Approximate values from a learned model for materials that may not exist (not simulated directly):

When monoclinic SnTi2O6 (No. 10) is calculated with ML-r2SCAN, the estimated band gap is 2.4 eV.

We ran ML-r2SCAN+U on NdFeGe2O7 (P21/c) (remark: 4f levels left out) and found that its estimated band gap is 2.9 eV.

When C6H7NO2 (P-1) is calculated with ML-r2SCAN+rVV10, the estimated band gap is 3.1 eV.

We ran ML-r2SCAN on trigonal Ca2Y2O5 (No. 147) and found that its estimated band gap is 4.4 eV.